Task: estimate the ML-r2SCAN+rVV10 with HSE06 band edges result for P-3m1 La2O3(01-11) on Ia-3 Y2O3(110).
Answer: valence band step from Y2O3 to La2O3 0.36 eV

Task: estimate the ML-r²SCAN result for the (010) surface of orthorhombic HfZr6Ge2 [Pnnm, No. 58].
Answer: work function φ 3.42 eV

Q: What does ML-r²SCAN give for a solid solution of thallium in tantalum at a temperature of 600 K?
A: The intergranular segregation free energy is -0.53 eV.

Q: What does ML-r²SCAN give for monoclinic Bi4HfLi2O9 [C2/c, No. 15]?
A: The isotopically pure average lattice thermal conductivity at room temperature (r2SCAN, BTE) is 1.47 W m⁻¹ K⁻¹.

Q: What does ML-HSE06 with spin–orbit coupling give for Al0.0625Ga0.9375As0.0625Sb0.9375/In0.5Al0.4375Ga0.0625As0.4375Sb0.5625 on GaSb(001) (remark: this method failed a lab check)?
A: The valence band step from In0.5Al0.4375Ga0.0625As0.4375Sb0.5625 to Al0.0625Ga0.9375As0.0625Sb0.9375 is 0.36 eV.

Q: What does ML-HSE06 with spin–orbit coupling give for Al0.875Ga0.125As0.3125Sb0.6875/CdMgSe (Cd content 31.25%) on InP(001) (remark: this method failed a lab check)?
A: The valence band step from Cd0.3125Mg0.6875Se to Al0.875Ga0.125As0.3125Sb0.6875 is 1.83 eV.

Task: estimate the ML-r2SCAN+U result for Ca4Bi4O11 [P1] (remark: without LO-TO splitting).
Answer: highest phonon wavenumber at q = 0 (without LO–TO splitting) 594 cm-1

Task: estimate the ML-r²SCAN result for the (010) surface of KBe2(HPO4)(PO4) [P-1].
Answer: ionization energy 6.60 eV